non-crystalline GeSbTeS (atomic ratio Ge:Sb:Te:S = 41:15:12:32); ML-r2SCAN (remark: a learned potential made the glass); static dielectric constant 23.8
RbBiTe2 (space group No. 166), (10-14)-oriented surface; ML-r2SCAN+rVV10; ionization potential 4.72 eV
ZnGaBS4 (space group No. 82); ML-r2SCAN; static dielectric constant 8.5
La(001) on top of calcite-type MgCO3(10−14); ML-r2SCAN+rVV10 with HSE06 band edges; electron barrier 1.49 eV
Y2Zr2O7 (space group P-1), (001) surface, from the bulk band edges; ML-HSE06; ionization potential 7.16 eV
CoVOF4 (space group No. 43); ML-r2SCAN+U (remark: without LO-TO splitting); highest zone-center phonon 789 cm-1
Li2YPdBr6 (space group No. 5); ML-r2SCAN+rVV10; static dielectric constant 9.8
Sr3VSi2O8 (space group P-3m1), (201) surface, from the bulk band edges; ML-r2SCAN+U; ionization potential 2.91 eV
non-crystalline SiS (atomic ratio Si:S = 48:52); ML-r2SCAN+rVV10 (remark: a learned potential made the glass); Young's modulus 27.4 GPa
monolayer GeS on a Pd(111) electrode; ML-r2SCAN+rVV10 with HSE06 band edges (remark: this method failed a lab check); electron barrier 1.07 eV
amorphous SiO2/HfO2 with an oxide layer of 75% Pa and 25% Sr; ML-r2SCAN (remark: a learned potential made the glass; this method failed a lab check; the HfO2 is largely crystalline); threshold shift -0.366 V
Co2Sn (space group Cm); ML-r2SCAN; mean linear thermal expansion at 300 K 16.4 ppm/K
Pm-3m YbPd(110) on I-42d AgAlS2(110); ML-r2SCAN+rVV10 with HSE06 band edges (remark: this method failed a lab check); electron barrier 0.97 eV
CsNiAsO4·6H2O (space group No. 216); ML-r2SCAN+U; hole mass 13.8 m_e
La0.5Bi0.5ScO3/LaLuO3 interface, (001) orientation, at the in-plane lattice constant of Sr0.5Pb0.5SnO3; an ML model of a dielectric-dependent hybrid with spin–orbit coupling (remark: this method failed a lab check); electron barrier from the first layer into the second 2.55 eV
ordered YTe0.8S0.2 (space group No. 166), (10-11)-oriented surface; ML-r2SCAN; work function 3.32 eV